Estimated by a model fitted to DFT

Formula & Symmetry & Case & Functional & Remark & Result \\
\hline
α-quartz SiO2 & P3221 & I on O's site next to Sn on Si's site & ML-predicted HSE06 & - & E$_b$ (energy cost of separating the pair) for I$_{O}^{×}$ + Sn$_{Si}^{×}$ ⇌ (I$_{O}$–Sn$_{Si}$)$^{×}$ 1.93 eV \\
HfZrO4 & Pc & Li on Hf's site next to O on Zr's site, an ordered alloy & ML-estimated HSE06 & - & E$_b$ (energy cost of separating the pair) for Li$_{Hf}$′′′ + O$_{Zr}$′′′′′ ⇌ (Li$_{Hf}$–O$_{Zr}$)′′′′′′′′ -1.21 eV \\
Sc2O3 & Ia-3 & Co migration by the interstitial mechanism, bixbyite, charge +2 & surrogate r²SCAN & - & migration barrier 1.54 eV \\
β-Ga$_2$O$_3$ & - & Ta at the Ga position adjacent to Zr at the Ga position & ML-estimated HSE06 & - & E$_b$ (energy cost of separating the pair) for Ta$_{Ga}^{•}$ + Zr$_{Ga}^{•}$ ⇌ (Ta$_{Ga}$–Zr$_{Ga}$)$^{••}$ -0.26 eV \\
2H-MoS$_2$ & P6$_3$/mmc, no. 194 & K at the Mo position adjacent to Zr at the Mo position & ML-estimated HSE06 & shallow levels aren't counted & (2−/3−) thermodynamic transition level above the valence band edge 1 eV \\
wurtzite GaN & P63mc & K on Ga's site next to N on Ga's site & ML-HSE06 & shallow levels aren't counted & (0/1−) thermodynamic transition level above the valence band edge 1.79 eV \\
4H-SiC & P63mc & interstitial Cl next to interstitial Cu & ML-predicted HSE06 & shallow levels aren't counted & (2+/0) thermodynamic transition level above the valence band edge 1.86 eV \\
hafnium oxide HfO$_2$ & Pca2$_1$, no. 29 & F at the O position adjacent to Mo at the Hf position & ML-predicted HSE06 & - & E$_b$ (energy cost of separating the pair) for Fermi level in the middle of the gap -0.13 eV \\